# Output of a DFT surrogate for possibly hypothetical materials

[ML-r²SCAN] Cd1 Ga8 Ni3 O16 (P2), (110) face: specific surface energy = 1.32 J m⁻²
[ML-r²SCAN] Ga2 S5 Sr1 Zn1 (Pca21), at 300 K: isotopically pure κph = 1.49 W/(m·K)
[ML-r²SCAN+rVV10 with HSE06 band edges] OsSb2(010)/Sr2Ta2O7(010) interface: valence band offset of OsSb2 with respect to Sr2Ta2O7 = 2.27 eV
[ML-r²SCAN+rVV10] a-Zr7H3 (2.692 g/cm3) (remark: a learned potential made the glass): Young modulus = 117 GPa
[ML-r²SCAN+rVV10] Au2 Ba1 O1 S3 Si1 (P1): electron effective mass = 0.39 mₑ
[ML-r²SCAN] Ir7 Ta1 (P4/mmm): bulk modulus B0 = 359 GPa
[ML-r²SCAN+rVV10] AuSn4(010) on SnSe(010) (Cmcm) (remark: this method failed a lab check): separation work = 0.50 J m⁻²
[ML-DD-RSH-CAM] As1 Na1 Te1 (R-3), O_As (remark: further charges may be stable): (0/+1) thermodynamic transition level above the valence band edge = 0.54 eV
[ML-r²SCAN+rVV10 with HSE06 band edges] Rh(111) deposited on Mg3P2(110) (remark: this method failed a lab check): Schottky barrier Φn = 0.42 eV
[ML-r²SCAN] YP (yttrium monophosphide) (Fm-3m): resistivity ρ at 300 K = 27.8 uOhm cm
[ML-r²SCAN+rVV10] In1 La1 Se1 (C2/m): bulk modulus B0 = 54 GPa
[ML-r²SCAN] laurionite-type barium hydroxide iodide: electronic part of the relative permittivity (εel) = 3.37
[ML-r²SCAN] Be5 Hf3 Rh8 (R-3m): predicted band gap = 0.00 eV
[ML-r²SCAN with HSE06 band edges] I1 O12 Sr5 V3 (P63/m), Sc_Sr (remark: further charges may be stable): (0/+1) thermodynamic transition level above the valence band edge = 3.37 eV
[ML-r²SCAN+rVV10] Sb (elemental antimony) (R-3m), In at infinite dilution: solution energy relative to the elemental solute = 0.12 eV
[an ML model of a learned potential] amorphous As82Mg18 oxide: ρ_mass = 3.48 g/cm³